Estimates for ideal, clean interfaces

We ran ML-predicted r²SCAN+rVV10 on Fm-3m Rh(100) on P213 CoSi(100) and found that its ideal work of separation (W_sep) is 4.55 J/m².

When L12 ScRh3(100) deposited on hexagonal dysprosium(10-10) is calculated with ML-predicted r²SCAN+rVV10, the ideal work of separation (W_sep) is 4.22 J/m².

We ran ML-predicted r²SCAN+rVV10 on Fm-3m YSe(100) on Fm-3m AgCl(110) (remark: this method failed a lab check: work of separation) and found that its ideal work of separation (W_sep) is 1.26 J/m².

We ran ML-predicted r²SCAN+rVV10 on tetragonal yttrium disilicide (001) deposited on cubic tetrairon nitride (111) and found that its ideal work of separation (W_sep) is 3.66 J/m².

When rhombohedral iridium trifluoride (10-11) deposited on orthorhombic SrSi6N8(100) is calculated with ML-predicted r²SCAN+rVV10, the ideal work of separation (W_sep) is 2.8 J/m².

When the molybdenum dioxide (−101) (tugarinovite structure)–yttrium(0001) interface is calculated with ML-predicted r²SCAN+rVV10 (remark: this method has passed no lab check, and failed one on pairs that react), the separation work is 3.74 J/m².

When hexagonal scandium diboride (10-11) deposited on fcc copper(110) is calculated with ML-predicted r²SCAN+rVV10, the ideal work of separation (W_sep) is 3.11 J/m².

We ran ML-predicted r²SCAN+rVV10 on trigonal Zr5Te6(10-11) deposited on monoclinic Ta2Te3(20-1) and found that its ideal work of separation (W_sep) is 0.36 J/m².

When the dimolybdenum nitride (101) (anti-anatase structure)–lanthanum(111) interface is calculated with ML-predicted r²SCAN+rVV10 (remark: this method has passed no lab check, and failed one on pairs that react), the separation work is 3.45 J/m².

When cubic MgAu(111) deposited on cubic TiIr3(111) is calculated with ML-predicted r²SCAN+rVV10, the ideal work of separation (W_sep) is 2.9 J/m².

When the lanthanum phosphate (010) (monazite structure)–chromium(110) interface is calculated with ML-predicted r²SCAN+rVV10 (remark: this method failed a lab check: a work of adhesion's change between two substrates), the separation work is 0.84 J/m².

When tetragonal Ag2BaGeS4(001) deposited on orthorhombic Ag2BaSnS4(001) is calculated with ML-predicted r²SCAN+rVV10, the ideal work of separation (W_sep) is 0.61 J/m².

When cubic RuGe(100) deposited on titanium dioxide (100) (P42/mnm) is calculated with ML-predicted r²SCAN+rVV10, the ideal work of separation (W_sep) is 0.71 J/m².

When cubic YZn(100) deposited on orthorhombic distrontium silicide (100) is calculated with ML-predicted r²SCAN+rVV10 (remark: this method failed a lab check: work of separation), the ideal work of separation (W_sep) is 1.44 J/m².

When bct indium(101) deposited on tetragonal pentaniobium trisilicide (101) is calculated with ML-predicted r²SCAN+rVV10, the ideal work of separation (W_sep) is 2.48 J/m².

We ran ML-predicted r²SCAN+rVV10 on hexagonal dysprosium(10-11) deposited on tetragonal Zr3Te(101) and found that its ideal work of separation (W_sep) is 2.25 J/m².

When the titanium disilicide (001) (C49 structure)–nickel(001) interface is calculated with ML-predicted r²SCAN+rVV10 (remark: this method has passed no lab check, and failed one on pairs that react), the separation work is 4.49 J/m².

We ran ML-predicted r²SCAN+rVV10 on hexagonal hafnium diboride (11-20) deposited on tetragonal SrTiN2(001) (remark: this method failed a lab check: work of separation) and found that its ideal work of separation (W_sep) is 1.35 J/m².

We ran ML-predicted r²SCAN+rVV10 on face-centered cubic rhodium(100) deposited on MAX-phase Ti2GaN(0001) and found that its ideal work of separation (W_sep) is 6.69 J/m².

When the titanium monosilicide (110) (FeB structure)–nickel(001) interface is calculated with ML-predicted r²SCAN+rVV10 (remark: this method has passed no lab check, and failed one on pairs that react), the separation work is 4.45 J/m².

When CoAl(110) on NiSi2(111) (fluorite structure) is calculated with ML-predicted r²SCAN+rVV10 (remark: this method has passed no lab check, and failed one on pairs that react), the separation work is 3.11 J/m².

When P63/mmc MoSe2(0001) on Pnma CaZrO3(010) is calculated with ML-predicted r²SCAN+rVV10, the ideal work of separation (W_sep) is 0.53 J/m².

When Pm-3m Ni3Si(110) on R-3c TeO3(0001) is calculated with ML-predicted r²SCAN+rVV10 (remark: this method failed a lab check: work of separation), the ideal work of separation (W_sep) is 4.35 J/m².

We ran ML-predicted r²SCAN+rVV10 on Fm-3m Ir(110) on P6/mmm LaCu2(0001) and found that its ideal work of separation (W_sep) is 4.72 J/m².

We ran ML-predicted r²SCAN+rVV10 on tetragonal Sr2ZnN2(001) deposited on hexagonal calcium monophosphide (10-10) and found that its ideal work of separation (W_sep) is 0.84 J/m².

When face-centered cubic palladium(111) deposited on hexagonal cadmium selenide (10-10) is calculated with ML-predicted r²SCAN+rVV10 (remark: this method failed a lab check: work of separation), the ideal work of separation (W_sep) is 1.61 J/m².

When orthorhombic YGe(001) deposited on orthorhombic magnesium germanium nitride (100) is calculated with ML-predicted r²SCAN+rVV10 (remark: this method failed a lab check: work of separation), the ideal work of separation (W_sep) is 2.36 J/m².

We ran ML-predicted r²SCAN+rVV10 on orthorhombic FeAl3Si2(100) deposited on rhombohedral RbYS2(10-14) (remark: this method failed a lab check: work of separation) and found that its ideal work of separation (W_sep) is 0.55 J/m².

When tetragonal dicobalt boride (101) deposited on orthorhombic trinickel boride (001) is calculated with ML-predicted r²SCAN+rVV10, the ideal work of separation (W_sep) is 5.3 J/m².

When Pnma CaZrO3(010) on Pnma Sb2S3(100) is calculated with ML-predicted r²SCAN+rVV10, the ideal work of separation (W_sep) is 0.56 J/m².

When orthorhombic diniobium carbide (100) deposited on tetragonal Cr5B3(101) is calculated with ML-predicted r²SCAN+rVV10, the ideal work of separation (W_sep) is 4.9 J/m².

We ran ML-predicted r²SCAN+rVV10 on rhombohedral Ca2PI(0001) deposited on tetragonal bismuth oxyselenide (103) and found that its ideal work of separation (W_sep) is 0.22 J/m².